Estimated by a model fitted to DFT

Fd-3m YRh2(111) on Fm-3m Th(111)
functional: ML-r2SCAN+rVV10
interface separation energy: 3.48 J m⁻²

Re(0001) deposited on Ga2O3(11−20) (corundum type)
functional: ML-r2SCAN+rVV10
remark: this method failed a lab check: a work of adhesion's change between two substrates
work of interfacial separation per unit area: 2.04 J m⁻²